YSrSi4N7 (space group P63mc)
functional: ML-DFT-HSE06
estimated band gap: 4.23 eV

GdSrO (space group C2/m)
functional: ML-DFT-HSE06
estimated band gap: 0.00 eV

WPtZr9Se15 (space group P4mm)
functional: ML-DFT-HSE06
estimated band gap: 0.00 eV

CsMo3O9 (space group P6/mmm)
functional: ML-GW (G₀W₀@HSE06)
estimated band gap: 0.19 eV

Si16C15O (space group Immm)
functional: ML-G0W0 with spin-orbit coupling
estimated band gap: 2.36 eV

Zn3BaO8 (space group C2/c)
functional: ML-GW (G₀W₀@HSE06)
estimated band gap: 5.71 eV

Al7N5 (space group Pmc21)
functional: ML-DFT-HSE06
estimated band gap: 0.03 eV

Rb2GeB6O12 (space group P1)
functional: ML-G0W0 with spin-orbit coupling
estimated band gap: 8.37 eV